# ML estimates (not simulated directly)

| compound | symmetry | theory | result |
|---|---|---|---|
| trigonal La9Cu3Ni2Ge6 | P3m1, trigonal | ML-r2SCAN | stiffness matrix element C12 49 GPa |
| RbRaTb(BO3)2 | R-3 | ML-r2SCAN | hole DOS effective mass 4.4 m_e |